Rough figures, taken from calculations and perturbed at random

monoclinic HfO2 in P21/c, Sn on Hf's site by approximate DFT-HSE06 -> E(1+/0) - E_VBM 0.31 eV
4H-SiC in P6_3mc, hexagonal, complex formed by a S substitutional on C and the C self-interstitial (S(C)–C(i)) by approximate DFT-HSE06 (remark: S_C–C_i(0) has rearranged away from the named sites) -> E(1+/0) - E_VBM 1.58 eV
sapphire (Al2O3), complex formed by a La substitutional on Al and a Ti substitutional on Al (La(Al)–Ti(Al)) by approximate DFT-HSE06 -> E(0/1−) - E_VBM 6.29 eV
wurtzite GaN in P6_3mc, hexagonal, complex formed by a Sc substitutional on Ga and a Ga-site vacancy (Sc(Ga)–V(Ga)) by approximate DFT-HSE06 (remark: Sc_Ga–v_Ga can rearrange into a lower defect) -> E(1−/2−) - E_VBM 2.19 eV
ordered Hf0.5Zr0.5O2 in Pc, monoclinic, complex formed by a N substitutional on O and a Ti substitutional on Hf (N(O)–Ti(Hf)), an ordered alloy by approximate DFT-HSE06 -> E(1+/1−) - E_VBM 2.32 eV